Machine-learning estimates, not calculations

cubic Y2O3, Se on the O site next to Zn in place of one Y atom by estimated HSE06 -> pair binding energy at total charge +3 2.71 eV
bixbyite Sc2O3, Ta on the Sc site beside substitutional Ca on the Sc sublattice by ML-estimated HSE06 -> charge-conserving binding energy for Ca_Sc(-1) + Ta_Sc(+1) → Ca_Sc–Ta_Sc(0) 0.38 eV
monoclinic HfO2, B_Hf-I_O pair by ML-estimated HSE06 (remark: shallow levels aren't counted) -> 0/-2 thermodynamic level (from VBM) 5.01 eV
4H-SiC, Ag_C-Cl_C complex by ML-estimated HSE06 -> binding energy (Fermi level at mid-gap) 2.26 eV
cubic BN, vacancy-mediated Be_B (V_B partner) [-4] by ML-r2SCAN -> migration barrier 2.87 eV
MgO (Fm-3m), Hf on Mg's site next to In on Mg's site by surrogate HSE06 -> pair binding energy for a Fermi level at mid-gap -0.83 eV
monoclinic ZrO2, Ga substituting for Zr as a nearest neighbour of B at a site normally held by Zr by estimated HSE06 (remark: shallow levels aren't counted) -> position of the -2/-4 level above the VBM 5.2 eV
Si2N2O (Cmc21), complex of a vacancy on the silicon site and a Cl_i interstitial by estimated HSE06 -> binding energy (positive if they attract) (Fermi level at the conduction band's bottom) -0.78 eV
wurtzite GaN, interstitial F in the first coordination shell of the Y-on-Ga substitution by ML-predicted HSE06 (remark: shallow levels aren't counted) -> ε(0/-1) measured down from the conduction band edge 2.57 eV
wurtzite BeO (P63mc), nearest-neighbour pair of Na at an interstitial site and an interstitial F atom by estimated HSE06 -> complex binding energy with E_F at mid-gap 1.17 eV
α-Al2O3, diffusing Sb interstitials in the 0 charge state by ML-estimated r2SCAN -> migration barrier 1.51 eV
ZnSe, vacancy-mediated P_Se (V_Se partner) with charge -1, zinc-blende by estimated r2SCAN -> activation energy for migration 2.27 eV
tetragonal rutile SnO2, complex of the Mn_Sn substitutional defect and substitutional Ta on the Sn site at nearest-neighbour separation by estimated HSE06 -> charge-conserving binding energy for Mn_Sn(-1) + Ta_Sn(+1) → Mn_Sn–Ta_Sn(0) 0.79 eV
zinc-blende GaP, Br occupying one P site adjacent to substitutional Sn on the Ga site by ML-estimated HSE06 -> binding energy associated with Br_P(0) + Sn_Ga(+1) → Br_P–Sn_Ga(+1) 0.34 eV
hafnon, HfSiO4, Al_Si-Ge_Hf pair by surrogate HSE06 (remark: shallow levels aren't counted) -> location of ε(0/-1) above the valence band edge 0.87 eV
HfZrO4 (Pc), Ca_Hf-Mn_Hf complex, an ordered alloy by ML-estimated HSE06 -> binding energy (positive if they attract) (Ca_Hf(-2) + Mn_Hf(0) → Ca_Hf–Mn_Hf(-2)) 0.17 eV
germanium, P replacing a Ge atom next to an extra, interstitial K atom by estimated HSE06 -> binding energy of the complex formed via P_Ge(+1) + K_i(+1) → P_Ge–K_i(+2) -0.29 eV
CaF2 (Fm-3m), Ta_Ca bound to a nearest-neighbour Ca vacancy [+1], fluorite-type by ML-r2SCAN -> migration enthalpy 3.14 eV
rhombohedral LaAlO3, nearest-neighbor pair of substitutional Zr on the Al sublattice and an In atom occupying a La site by ML-predicted HSE06 -> binding energy for all-neutral constituents 0.21 eV
zinc-blende ZnTe, diffusing S interstitials with charge -2 by surrogate r2SCAN -> activation energy for migration 1.2 eV
wurtzite AlN (P63mc), C at an Al site paired with substitutional Ga on the Al sublattice by ML-predicted HSE06 (remark: shallow levels aren't counted) -> thermodynamic charge transition level (-1/-3) from the valence band 5 eV
In2O3 (Ia-3), N migration by the interstitial mechanism, bixbyite, charge +5 by ML-predicted HSE06 -> diffusion barrier 1.64 eV
zinc-blende InP (F-43m), substitutional S on the P site and Ga occupying one P site on neighbouring sites by ML-estimated HSE06 (remark: shallow levels aren't counted) -> ε(0/-1) above the valence band maximum 0.88 eV
rutile GeO2, Se atom occupying an O site beside an As atom occupying a Ge site by estimated HSE06 (remark: shallow levels aren't counted) -> (+3/+2) level measured from the valence band maximum 0.35 eV
2H-MoS2 (P63/mmc), Ta at a site normally held by Mo next to B substituting for Mo by ML-HSE06 (remark: shallow levels aren't counted) -> transition level for -1/-2 relative to the VBM 0.68 eV
diamond cubic Si, Si_i defect next to an interstitial Na atom by surrogate HSE06 (remark: shallow levels aren't counted) -> ε(+1/0) − E_V 0.64 eV
InGaZnO4 (P2/m), 1NN complex of Ta at a site normally held by Zn with Mn at an interstitial site, an ordered alloy by ML-estimated HSE06 (remark: shallow levels aren't counted) -> position of the +2/+1 level above the VBM 2.77 eV
β-Si3N4, 1NN complex of an extra Li atom between lattice sites with the Cd-on-Si substitution by ML-estimated HSE06 -> pair binding energy (Cd_Si(-2) + Li_i(+1) → Cd_Si–Li_i(-1)) 1.7 eV
fluorite CeO2, W in place of one Ce atom next to substitutional W on the Ce sublattice by ML-HSE06 (remark: shallow levels aren't counted) -> +2/+1 charge-state transition energy above the VBM 2.94 eV
β-Ga2O3, Zr occupying one Ga site directly beside one Mo atom in place of a host Ga atom by estimated HSE06 (remark: shallow levels aren't counted) -> energy of the +2/+1 transition above the valence band top 2.76 eV
WS2 (P63/mmc), Sn migration by the interstitial mechanism, bulk 2H, charge 0 by ML-estimated r2SCAN -> migration barrier 1.08 eV
Pt (Fm-3m), La_Pt + V_Pt complex, fcc by ML-predicted r2SCAN -> migration barrier 2.04 eV